Estimated by a model fitted to DFT

3C-SiC, substitutional Ag on the Si sublattice next to Ti at a C site by ML-predicted HSE06 (remark: shallow levels aren't counted) => -1/-2 charge-state transition energy above the VBM 2.08 eV